Estimates for ideal, clean interfaces

P$\bar{3}$m1 HfS$_2$(0001) on R$\bar{3}$m GeSb$_2$Te$_4$(0001) was studied in ML-r2SCAN+rVV10, where its work of separation equals 0.24 J/m2. Im-3m V(110) on Cmcm TaB(111) was studied in ML-r2SCAN+rVV10, where its work of separation equals 5.33 J/m2. Within ML-r2SCAN+rVV10, Cmc21 Bi2GeO5(100) on P-43m Cu3TaS4(100) is found to have a work of separation of 0.64 J/m2. Within ML-r2SCAN+rVV10, Fm$\bar{3}$m Co(110) on P2$_1$/m ZrSe$_3$(001) (remark: this method failed a lab check: work of separation) is found to have a work of separation of 1.77 J/m2. Within ML-r2SCAN+rVV10, Pm$\bar{3}$m Ni$_3$Si(100) on C2/m CuAl(11$\bar{2}$) is found to have a work of separation of 4.21 J/m2. Within ML-r2SCAN+rVV10, Cmcm YSi(001) on Fm-3m NbN(100) is found to have a work of separation of 1.6 J/m2. Within ML-r2SCAN+rVV10, Fd$\bar{3}$m LaNi$_2$(110) on R$\bar{3}$c TeO$_3$(01$\bar{1}$2) (remark: this method failed a lab check: work of separation) is found to have a work of separation of 5.11 J/m2. Within ML-r2SCAN+rVV10, P6$_3$/mmc Dy(10$\bar{1}$0) on Pnma Co$_2$Si(101) is found to have a work of separation of 3.89 J/m2. Within ML-r2SCAN+rVV10, P$\bar{3}$1m Ta$_2$N(11$\bar{2}$$\bar{1}$) on P4/mmm CoPt(101) is found to have a work of separation of 4.19 J/m2. P63/mmc Ta3AlC2(0001) on R3m NiS(11-20) was studied in ML-r2SCAN+rVV10, where its work of separation equals 3.88 J/m2. P2/c InTaO4(010) on Fm-3m CaF2(111) was studied in ML-r2SCAN+rVV10, where its work of separation equals 0.59 J/m2. C2/m CuAl(11$\bar{2}$) on Pnma IrSi(010) was studied in ML-r2SCAN+rVV10, where its work of separation equals 3.34 J/m2. Within ML-r2SCAN+rVV10, P$\bar{3}$m1 SnS$_2$(0001) on Fm$\bar{3}$m BaF$_2$(111) is found to have a work of separation of 0.26 J/m2. P6/mmm FeSn(10$\bar{1}$0) on P6$_3$/mmc ZrNi$_3$(0001) was studied in ML-r2SCAN+rVV10, where its work of separation equals 3.16 J/m2. Within ML-r2SCAN+rVV10, Im$\bar{3}$m Ta(111) on Pm$\bar{3}$m PrMg(110) is found to have a work of separation of 2.81 J/m2. R32 Ni$_3$S$_2$(01$\bar{1}$2) on P6$_3$/mcm Hf$_5$Si$_3$(10$\bar{1}$0) was studied in ML-r2SCAN+rVV10, where its work of separation equals 4.13 J/m2.